Estimates, from a fitted model

Columns: ML-estimated Debye characteristic temperature [kelvins]; ML-estimated Vickers hardness [gigapascals]; ML-estimated bulk modulus K [GPa]; ML-estimated total thermal conductivity [W/m·K]; ML-estimated shear modulus μ [GPa]
AlGeFe: 456, 5.7, 120, 12.1, 72
BaCu2GeSe2S2: 263, 3.25, 56, 0.79, 26
HgCr2O3.3Se0.7: 297, 6.1, 140, 2.77, 46
Mg2AgRu: 328, 2.67, 90, 73, 45
InIr1.25Bi0.02Sb0.98: 217, 5.7, 140, 6.0, 47
La3Pd4Sn13: 215, 3.05, 77, 13.0, 31
Mo5P0.55B2.45: 511, 18.8, 290, 23.3, 140
Mg(ZnSn)6: 244, 2.59, 55, 26.8, 26
SiGeS3: 245, 1.23, 20, 2.61, 14
Sr2Lu(CuO2)4: 368, 6.0, 120, 3.83, 50
Ta0.96Re0.04: 266, 2.31, 210, 35.5, 76
Ge2As2O: 247, 4.71, 30, 4.44, 21
TbNiAs2: 295, 4.27, 100, 9.7, 49
Zr4Ir0.12Pd1.88O: 201, 6.8, 150, 2.19, 39
PtTaScVHf: 249, 6.4, 150, 7.2, 54
YAsRh: 286, 6.1, 120, 7.0, 56
Dy4IrPd: 179, 3.16, 76, 1.58, 23
IFe3Cd4: 210, 2.12, 61, 9.2, 25
DySbPd: 266, 4.68, 100, 2.37, 46
Ba0.9Sr0.1Pb3: 130, 1.00, 34, 8.8, 17
Sm2EuGe2Ru2: 226, 4.71, 74, 4.77, 38
Cd2Au: 166, 1.50, 74, 98, 19
Y3Bi4N3 [I-43d]: 178, 3.15, 61, 8.1, 24
Li2Sb3As2: 223, 2.20, 33, 4.70, 17